Neural-network predictions for known or invented materials (not first-principles results)

Within ML-HSE06, an Al-on-Si substitution in zircon (ZrSiO₄) (remark: further charges may be stable) is found to have a (0/-) CTL above the VBM of 0.6 eV. Within ML-HSE06, Mg on Y's site in Y8Hf9Mg3Zr3Cu9O48 (space group Ia-3d) (remark: further charges may be stable) is found to have a (0/-) CTL above the VBM of 0.5 eV. A native P interstitial in monoclinic BeMgSi₂P₄ (space group No. 5) was studied in ML-r²SCAN+rVV10 with HSE06 band edges (remark: further charges may be stable), where its (0/-) CTL above the VBM equals 1.4 eV. Within ML-r²SCAN with HSE06 band edges, Ac on N's site in AcAlN2 (space group P21/c) (remark: further charges may be stable) is found to have a (0/-) CTL above the VBM of 2.6 eV. A Ga-on-Ge substitution in triclinic ordered Ge₀.₃₁₂₅Si₀.₆₈₇₅ (space group No. 1) was studied in ML-HSE06 (remark: further charges may be stable), where its (0/-) CTL above the VBM equals 0.0 eV. Rh on C's site in Lu4C3 (space group I-43d) was studied in ML-r²SCAN with HSE06 band edges (remark: further charges may be stable), where its (0/-) CTL above the VBM equals 0.5 eV. Within ML-DD-RSH-CAM, a C-on-N substitution in monoclinic Ba₃NF₃ (space group No. 11) (remark: further charges may be stable) is found to have a (0/-) CTL above the VBM of 2.6 eV. Within ML-r²SCAN with HSE06 band edges, antisite Bi on the As sublattice in tetragonal BiGa₁₆As₁₅ (space group No. 115) (remark: further charges may be stable) is found to have a (0/-) CTL above the VBM of 0.9 eV. A N-on-O substitution in monoclinic V₂YbGdO₈ (space group No. 12) was studied in ML-HSE06 (remark: further charges may be stable), where its (0/-) CTL above the VBM equals 2.3 eV. Within ML-HSE06, a C-on-As substitution in tetragonal ordered InAs₀.₅P₀.₅ (space group No. 115) (remark: further charges may be stable) is found to have a (0/-) CTL above the VBM of 0.0 eV. Within ML-HSE06, an Al-on-Ge substitution in wurtz-stannite CdAg₂GeS₄ (remark: further charges may be stable) is found to have a (0/-) CTL above the VBM of 0.1 eV. Within ML-r²SCAN+rVV10 with HSE06 band edges, a N-on-S substitution in monoclinic GeSeS (space group No. 14) (remark: further charges may be stable) is found to have a (0/-) CTL above the VBM of 1.0 eV. A Ni-on-As substitution in orthorhombic SrBa₂As₄ (space group No. 43) was studied in ML-HSE06 (remark: further charges may be stable), where its (0/-) CTL above the VBM equals 0.7 eV. Within ML-HSE06, a Mn-on-Zn substitution in orthorhombic SnZn₇Ge₆As₄P₁₀ (space group No. 46) (remark: further charges may be stable) is found to have a (0/-) CTL above the VBM of 1.3 eV. Within ML-r²SCAN with HSE06 band edges, a Co-on-H substitution in orthorhombic RbOH (space group No. 36) (remark: further charges may be stable) is found to have a (0/-) CTL above the VBM of 4.5 eV. Within ML-HSE06, a Se-on-As substitution in cubic ordered In₀.₇₅Ga₀.₂₅As (space group No. 215) (remark: further charges may be stable) is found to have a (0/-) CTL above the VBM of 1.1 eV.